Calculated results with some random noise added

According to approximate HSE06, a Sn_Si substitution paired with a Co interstitial in diamond cubic Si (Fd-3m) has a binding energy in the neutral charge state of 0.08 eV. According to approximate HSE06, the P_Si-P_Si complex in zinc-blende SiGe (an ordered alloy) (remark: P_Si–P_Si(0) can rearrange into a lower defect; P_Si–P_Si can rearrange into a lower defect; at or just beyond a band edge in HSE06) has a +1/0 level relative to the VBM of 1.49 eV. At the approximate HSE06 level, the As_Si-As_Si complex in α-quartz SiO2 (remark: the host may rearrange around As_Si–As_Si(-2)) shows a binding energy (positive if they attract) (As_Si(-1) + As_Si(-1) → As_Si–As_Si(-2)) of 1.05 eV. At the approximate HSE06 level, O in place of one C atom in 4H-SiC shows a distance of the +2/+1 level below the conduction band of 1.11 eV. At the approximate HSE06 level, substitutional S on the O sublattice next to a Hf vacancy in monoclinic HfO2 (remark: S_O–v_Hf can rearrange into a lower defect; v_Hf(-4) may not be converged) shows a binding energy (positive if they attract) (Fermi level at the conduction band's bottom) of 1.74 eV. According to approximate r2SCAN, Sn_i with charge +4 in monoclinic ZrO2 has a long-range migration barrier (along [1 0 1]) of 2.25 eV. According to approximate HSE06, the nearest-neighbour pair of the Ca_Al substitutional defect and Sc substituting for Al in wurtzite AlN has a transition level above valence band (+1/0) of -0.09 eV. According to approximate HSE06, the first-neighbour pair formed by a single F atom replacing O and one W atom in place of a host Hf atom in HfZrO4 (Pc) (an ordered alloy) has a binding energy of the pair in charge state +3 of -0.19 eV. According to approximate HSE06, Al on Ge's site next to As on Ge's site in rutile GeO2 (remark: at or just beyond a band edge in HSE06) has a E(0/-2) − E_VBM of 3.97 eV. According to approximate HSE06, the Mg_Al-N_O pair in theta-Al2O3 has a charge-conserving binding energy for Mg_Al(0) + N_O(+2) → Mg_Al–N_O(+2) of 1.2 eV. At the approximate HSE06 level, Ga replacing a Zn atom paired with W substituting for In in InGaZnO4 (P2/m) (an ordered alloy) shows a fixed-charge binding energy (q = +3) of -0.6 eV. At the approximate HSE06 level, B in place of one Be atom next to a F_O substitution in wurtzite BeO (remark: B_Be–F_O can rearrange into a lower defect) shows a transition level above valence band (-1/-2) of 7.76 eV.